# Estimates from a network trained on simulations for real and hypothetical materials (not calculations)

Q: What does ML-r²SCAN give for a (010) slab of Ga$_3$AsSeS$_2$ (space group P$\bar{1}$, #2)?
A: The ionization potential (IP) is 6.00 eV.

Task: estimate the ML-r2SCAN+U result for SrPo3B2Pb4O15 (space group R-3).
Answer: electron effective mass m* 1.05 mₑ

Task: estimate the ML-r²SCAN result for Pd$_2$AgSi$_2$ (space group Immm, #71).
Answer: bulk modulus K 143 GPa

Task: estimate the ML-r²SCAN result for Fe$_2$Ni$_3$CuGa$_2$ (space group P3m1, #156).
Answer: elastic shear modulus 59 GPa